Neural-network predictions for possibly hypothetical materials:

Calculations on BiNb2O6F [P1, #1] with ML-r2SCAN meta-GGA yield a distance to the next conduction band of 0.35 eV.